ML estimates for real and hypothetical materials (not first-principles results).

According to ML-DD-RSH-CAM, V_O in orthorhombic AsBiO4 [Cmcm] (remark: further charges may be stable) has a charge-state transition level (0/+1) referenced to the VBM of 2.2 eV.

At the ML-r2SCAN with HSE06 band edges level, Cl_O in rhombohedral LiO3Ta [R3c] (remark: further charges may be stable) shows a charge-state transition level (0/+1) referenced to the VBM of 4.9 eV.

At the ML-DD-RSH-CAM level, Br_S in monoclinic Cu2GeHgS3Se [Cm] (remark: further charges may be stable) shows a charge-state transition level (0/+1) referenced to the VBM of 1.3 eV.

According to ML-r2SCAN with HSE06 band edges, Ti vacancy in MgTi2O5 [Cmcm] (remark: further charges may be stable) has a charge-state transition level (0/+1) referenced to the VBM of 1.3 eV.

At the ML-r2SCAN+rVV10 with HSE06 band edges level, Zn_Bi in monoclinic BiCuO2 [P21/m] (remark: further charges may be stable) shows a charge-state transition level (0/+1) referenced to the VBM of 0.2 eV.

At the ML-r2SCAN with HSE06 band edges level, substitutional vanadium on the Mg site in monoclinic La2MgO6Ti [P21/c] (remark: further charges may be stable) shows a charge-state transition level (0/+1) referenced to the VBM of 3.6 eV.

According to ML-r2SCAN with HSE06 band edges, Cl on O's site in Ca4Ta2O9 [P21/c] (remark: further charges may be stable) has a charge-state transition level (0/+1) referenced to the VBM of 5.0 eV.

At the ML-r2SCAN with HSE06 band edges level, Si_N in hexagonal CMgN2 [P63/mmc] (remark: further charges may be stable) shows a charge-state transition level (0/+1) referenced to the VBM of 2.2 eV.